PdSe₂O₇ (space group P2₁/c, No. 14) / ML-DFT-r2SCAN / highest longitudinal phonon frequency at gamma 930 cm-1